# Machine-learning estimates for materials that may not exist (not calculations)

Task: estimate the ML-r²SCAN and r²SCAN+rVV10 result for triclinic BaNaSeTe2Y (P-1).
Answer: low-frequency dielectric constant 13.3

Q: What does ML-HSE06 + spin-orbit coupling give for the Ga0.6875In0.3125P/Ga0.3125Al0.6875Sb heterojunction grown on Al0.5Ga0.5P(110) (remark: this method failed a lab check)?
A: The valence band step from the second layer to the first layer is -1.36 eV.

Task: estimate the ML-r2SCAN result for a RhOs/alumina stack (remark: a learned potential made the glass).
Answer: unrelaxed W_sep 1.48 J/m^2

Q: What does an ML model of the study of adsorption in HSE06 (starting from r²SCAN's structures) give for the (10-1) surface plane of monoclinic gold indium selenide (AuInSe2) (C2/m)?
A: The H adsorption energy (HSE06) is 0.90 eV.